Estimated by a model fitted to DFT

## cubic Fe(111) with a tetragonal WSi2(110) overlayer
ML-predicted r²SCAN+rVV10 results
work of separation W_sep: 4.21 J/m²

## monoclinic Ba2ZnO3(001) with a cubic ScSb(100) overlayer
ML-predicted r²SCAN+rVV10 results
remark: this method failed a lab check: work of separation
work of separation W_sep: 1.11 J/m²

## cubic CdTe(110) with a hexagonal MnSb(10-10) overlayer
ML-predicted r²SCAN+rVV10 results
remark: this method failed a lab check: work of separation
work of separation W_sep: 0.51 J/m²

## tetragonal Tb2O2Te(101) with a tetragonal Mn2Au(001) overlayer
ML-predicted r²SCAN+rVV10 results
remark: this method failed a lab check: work of separation
work of separation W_sep: 1.66 J/m²

## cubic CuI(111)A with a face-centered cubic Au(100) overlayer
ML-predicted r²SCAN+rVV10 results
remark: this method failed a lab check: work of separation
work of separation W_sep: 0.93 J/m²

## hexagonal BN(0001) with a monoclinic LuTaO4(010) overlayer
ML-predicted r²SCAN+rVV10 results
work of separation W_sep: 0.34 J/m²

## Pbcn W2C(010) on P63/mmc Lu(0001)
ML-predicted r²SCAN+rVV10 results
work of separation W_sep: 4.68 J/m²

## cubic KCl(100) with an orthorhombic SrSi6N8(110) overlayer
ML-predicted r²SCAN+rVV10 results
work of separation W_sep: 0.52 J/m²